Estimated by a model fitted to DFT

ML-r²SCAN+rVV10 predicts that MoP2(010) grown on ε-GaSe(0001) (remark: this method failed a lab check: work of separation) has an interface separation energy of 0.27 J/m^2.
ML-r²SCAN+rVV10 predicts that Fm-3m InTe(100) on P42/mnm MgF2(110) (remark: this method failed a lab check: work of separation) has an interface separation energy of 0.4 J/m^2.
ML-r²SCAN+rVV10 gives Co2MnSn(100) grown on BaNb4O6(001) an interface separation energy of 2.96 J/m^2.
ML-r²SCAN+rVV10 gives I4mm Pb2ZrTiO6(110) [perovskite (100)] on Pnma BaH2(100) an interface separation energy of 1.71 J/m^2.
ML-r²SCAN+rVV10 predicts that P63/mmc Hf2S(10-12) on P4/mmm K2PdCl4(111) (remark: this method failed a lab check: work of separation) has an interface separation energy of 1.95 J/m^2.
ML-r²SCAN+rVV10 predicts that CoPt(001) grown on SnO(001) (remark: this method failed a lab check: work of separation) has an interface separation energy of 2 J/m^2.
ML-r²SCAN+rVV10 predicts that Ta4N5(001) grown on Fe(111) has an interface separation energy of 2.9 J/m^2.
ML-r²SCAN+rVV10 predicts that Sb2Te(0001) grown on MgI2(0001) (remark: this method failed a lab check: work of separation) has an interface separation energy of 0.21 J/m^2.
ML-r²SCAN+rVV10 gives W2B(211) grown on ZrSiSe(001) an interface separation energy of 1.54 J/m^2.
ML-r²SCAN+rVV10 predicts that Fm-3m PtSn2(110) on Pm-3m NdHg(111) has an interface separation energy of 2.07 J/m^2.
ML-r²SCAN+rVV10 gives Rh(001) on a B-terminated YB2(0001) substrate (remark: this method has passed no lab check, and failed one on pairs that react) a work of interfacial separation per unit area of 6.26 J/m^2.
ML-r²SCAN+rVV10 predicts that Pd(110) grown on KInTe2(110) (remark: this method failed a lab check: work of separation) has an interface separation energy of 2.08 J/m^2.
ML-r²SCAN+rVV10 gives ZrMo2(110) grown on MoP(10-10) an interface separation energy of 4.24 J/m^2.
ML-r²SCAN+rVV10 gives Im-3m Ta(110) on Pm-3m TiIr3(111) an interface separation energy of 5.74 J/m^2.
ML-r²SCAN+rVV10 predicts that Fm-3m Au(100) on Pnma CaZrO3(010) (remark: this method failed a lab check: work of separation) has an interface separation energy of 1.02 J/m^2.
ML-r²SCAN+rVV10 gives Nb2B3(010) grown on SrSnO3(001) (remark: this method failed a lab check: work of separation) an interface separation energy of 3.17 J/m^2.
ML-r²SCAN+rVV10 predicts that R-3 CaSnO3(01-12) on F-43m GaP(110) has an interface separation energy of 1.23 J/m^2.
ML-r²SCAN+rVV10 predicts that Pb(100) grown on NbSe2(0001) has an interface separation energy of 0.71 J/m^2.
ML-r²SCAN+rVV10 gives Hf(0001) grown on Mo3B2(100) an interface separation energy of 4.97 J/m^2.
ML-r²SCAN+rVV10 gives Fm-3m PtSn2(110) on Fd-3m NdPt2(110) an interface separation energy of 2.24 J/m^2.
ML-r²SCAN+rVV10 gives YScO3(100) grown on RuSb2(110) an interface separation energy of 0.68 J/m^2.
ML-r²SCAN+rVV10 predicts that P21/c MoO2(010) on P4/mmm TiAl(101) has an interface separation energy of 3.46 J/m^2.
ML-r²SCAN+rVV10 predicts that I4/mcm Zr2Si(211) on Pm-3m Ti3AlC(100) has an interface separation energy of 3.29 J/m^2.
ML-r²SCAN+rVV10 gives I4/mmm Ba2ZnN2(001) on Fm-3m Ba2MgWO6(100) an interface separation energy of 2.96 J/m^2.
ML-r²SCAN+rVV10 predicts that HoAs(100) grown on CaS(100) (remark: this method failed a lab check: work of separation) has an interface separation energy of 1.38 J/m^2.
ML-r²SCAN+rVV10 predicts that Al(110) grown on LuPd(110) has an interface separation energy of 2.45 J/m^2.
ML-r²SCAN+rVV10 gives LaCu2(10-10) grown on Mg2Si(110) (remark: this method failed a lab check: work of separation) an interface separation energy of 2.3 J/m^2.
ML-r²SCAN+rVV10 predicts that Ni5Ge3(100) grown on InSb(100) (remark: this method failed a lab check: work of separation) has an interface separation energy of 2.24 J/m^2.
ML-r²SCAN+rVV10 predicts that Au(110) grown on Ta2C(0001) has an interface separation energy of 3.92 J/m^2.
ML-r²SCAN+rVV10 predicts that TaGe2(0001) grown on hexagonal Co(0001) has an interface separation energy of 3.82 J/m^2.
ML-r²SCAN+rVV10 predicts that Cu(100) grown on Ga(001) has an interface separation energy of 2.29 J/m^2.
ML-r²SCAN+rVV10 predicts that CoSi(110) grown on InI(010) (remark: this method failed a lab check: work of separation) has an interface separation energy of 0.72 J/m^2.